# Surrogate-model predictions for known or invented materials (not simulated directly)

crystal, space group, method, predicted band-gap energy [eV]
BAsO3S, "P1, no. 1", ML-r²SCAN+rVV10, 3.04